Neural-network predictions for known or invented materials (not first-principles results)

[ML-r²SCAN+rVV10] Re(0001)/trigonal boria-structured B₂O₃(01−11) interface (remark: this method failed a lab check): work of separation (WoS) = 0.62 J/m2
[ML-r²SCAN+rVV10] Co(0001)/orthorhombic perovskite-structured SrHfO₃(001) interface (remark: this method failed a lab check): work of separation (WoS) = 1.51 J/m2
[ML-r²SCAN+rVV10] Au(001) on CoSi(110) (FeSi structure) (remark: this method failed a lab check): work of separation (WoS) = 2.51 J/m2
[ML-r²SCAN+rVV10] Al(001)/La-terminated X1 oxyorthosilicate-structured La₂SiO₅(010) interface (remark: this method failed a lab check): work of separation (WoS) = 0.95 J/m2
[ML-r²SCAN+rVV10] AgMg(110)/fluorite-structured SrF₂(110) interface (remark: this method failed a lab check): work of separation (WoS) = 0.63 J/m2
[ML-r²SCAN+rVV10] Ir(111)/Si-terminated 312 MAX-structured Ti₃SiC₂(0001) interface (remark: this method failed a lab check): work of separation (WoS) = 4.67 J/m2
[ML-r²SCAN+rVV10] Pd(111) on Na2O(110) (antifluorite structure) (remark: this method failed a lab check): work of separation (WoS) = 1.25 J/m2
[ML-r²SCAN+rVV10] Pb(111)/Pd-terminated delafossite-structured PdCoO₂(0001) interface (remark: this method failed a lab check): work of separation (WoS) = 3.20 J/m2
[ML-r²SCAN+rVV10] CuAu(101)/ζ-Fe2N-structured Mo₂C(111) interface (remark: this method failed a lab check): work of separation (WoS) = 2.90 J/m2
[ML-r²SCAN+rVV10] Re(0001)/scheelite-structured LiYF₄(101) interface (remark: this method failed a lab check): work of separation (WoS) = 0.54 J/m2
[ML-r²SCAN+rVV10] Rh(001)/Co2Si-structured Ni₂Si(101) interface (remark: this method failed a lab check): work of separation (WoS) = 4.72 J/m2
[ML-r²SCAN+rVV10] Y(0001)/wurtzite-structured AlN(10−10) interface (remark: this method failed a lab check): work of separation (WoS) = 2.52 J/m2
[ML-r²SCAN+rVV10] Mo(110)/zircon-structured YPO₄(100) interface (remark: this method failed a lab check): work of separation (WoS) = 1.02 J/m2
[ML-r²SCAN+rVV10] Fe(110)/TiSi₂(010) (C49 type) interface (remark: this method failed a lab check): work of separation (WoS) = 3.92 J/m2
[ML-r²SCAN+rVV10] NiAl(110) on Zr-ended SrZrO3(101) (orthorhombic perovskite structure) (remark: this method failed a lab check): work of separation (WoS) = 1.45 J/m2
[ML-r²SCAN+rVV10] Bi(0001)/Co-terminated FeSi-structured CoSi(111) interface (remark: this method failed a lab check): work of separation (WoS) = 1.25 J/m2
[ML-r²SCAN+rVV10] Cu(111) on TiSi2(111) (C49 structure) (remark: this method failed a lab check): work of separation (WoS) = 2.76 J/m2
[ML-r²SCAN+rVV10] Cd(0001)/Nb-terminated aluminium diboride-structured NbB₂(0001) interface (remark: this method failed a lab check): work of separation (WoS) = 2.95 J/m2
[ML-r²SCAN+rVV10] Rh(001)/rock salt-structured VC(110) interface (remark: this method failed a lab check): work of separation (WoS) = 5.34 J/m2
[ML-r²SCAN+rVV10] Pd(001) on SiC(110) (zinc blende structure) (remark: this method failed a lab check): work of separation (WoS) = 3.78 J/m2
[ML-r²SCAN+rVV10] Zn(0001)/fluorite-structured PbF₂(110) interface (remark: this method failed a lab check): work of separation (WoS) = 0.40 J/m2
[ML-r²SCAN+rVV10] Pd(111)/Al-terminated 211 MAX-structured Nb₂AlC(0001) interface (remark: this method failed a lab check): work of separation (WoS) = 4.76 J/m2
[ML-r²SCAN+rVV10] Pt₃Sn(111)/Ti-terminated 211 MAX-structured Ti₂AlN(0001) interface (remark: this method failed a lab check): work of separation (WoS) = 5.16 J/m2
[ML-r²SCAN+rVV10] Ba(110)/rutile-structured IrO₂(101) interface (remark: this method failed a lab check): work of separation (WoS) = 3.28 J/m2